A fitted model's guesses for known or invented materials

iron-aluminum-silicon-boron glass (71 at.% Fe, 15 at.% Al, 5 at.% Si and 9 at.% B) by ML-r2SCAN meta-GGA (remark: a learned potential made the glass; the modulus is about 15% above a fully relaxed glass's) => modulus of elasticity 149 GPa
cubic Sc2Ni3Pt3 (space group Pm-3m, #221) by ML-r2SCAN meta-GGA (remark: without LO-TO splitting) => highest Γ-point phonon frequency 254 cm⁻¹
monoclinic In4TiTe8(20-1) surface (space group C2/m, #12) by ML-r2SCAN meta-GGA => valence band maximum below the vacuum level 5.2 eV
orthorhombic SrGeN2 (space group Pna2_1, #33) by ML-r2SCAN meta-GGA => mean linear CTE at 300 K 7 10⁻⁶/K
monoclinic LaY15O24 (space group C2, #5) by ML-r2SCAN meta-GGA (remark: without LO-TO splitting) => highest Γ-point phonon frequency 587 cm⁻¹
P-6m2 WC(11-20) on top of P4_2/ncm AuBr(001) by ML-r2SCAN+rVV10 with HSE06 band edges (remark: this method failed a lab check) => ΦBn 1.8 eV
orthorhombic Ca2Zr6As9 (space group Cmcm, #63) by ML-r2SCAN meta-GGA => estimated band gap Eg 0.0 eV
amorphous Al31.6Pb5.9Ca4.6O57.9 by ML-r2SCAN+rVV10 (remark: a learned potential made the glass) => modulus of elasticity 101 GPa
tetragonal GeIrIn4(211) surface (space group I4/mcm, #140) by ML-r2SCAN+rVV10 => work function φ 4.2 eV
trigonal Ga2SeS(0001) surface (space group P-3m1, #164) by ML-r2SCAN+rVV10 => valence band maximum below the vacuum level 6.0 eV
In0.125Al0.875As0.25Sb0.75/Al0.5Ga0.5As0.75Sb0.25 heterojunction grown on GaAs(001) by ML-HSE06 + SOC (remark: this method failed a lab check) => valence-band offset (In0.125Al0.875As0.25Sb0.75 minus Al0.5Ga0.5As0.75Sb0.25) 0.5 eV
SrTiO3/SrSnO3 heterojunction grown on LaGaO3(001) by an ML model of a dielectric-dependent hybrid + SOC (remark: this method failed a lab check) => conduction-band offset (SrSnO3 minus SrTiO3) 0.3 eV
monoclinic Rh4Ge3As (space group Pm, #6) by ML-r2SCAN meta-GGA (remark: without LO-TO splitting) => highest Γ-point phonon frequency 284 cm⁻¹
monoclinic Rb2BiCu3F11 (space group Cm, #8) by ML-r2SCAN+U and HSE06 => optical permittivity ε_opt 2.4
Ba2VO4 (space group P21/c) by ML-r2SCAN+U, with HSE06's ε∞ => static dielectric constant κ 18
Cr(110) on IrO2(100) (rutile structure) by ML-r2SCAN+rVV10 (remark: this method failed a lab check) => work of separation 4.6 J/m^2